Estimates, from a fitted model

# ML-estimated energy gap [electron-volts]; ML-estimated polycrystalline Young's modulus [GPa]; ML-estimated melting point [K]; ML-estimated total thermal conductivity [W/m·K]
KNbS3 = 1.2 42.6 1162 1.13
CrCuKSe3 = 0.59 46.5 1068 0.99
Na3AgHgPO5 = 3.0 59 980 1.11
BAs0.85Sb0.15 = 1.7 269 1819 281
CsEu0.9Zn0.1S2 = 1.9 41.0 1434 1.32
Ta2Tl3CuS12 = 1.3 34.8 958 0.99
PbCo0.1S0.9 = 0.9 48.5 1008 0.67
CsAg2PO4 = 3.1 40.1 1057 0.76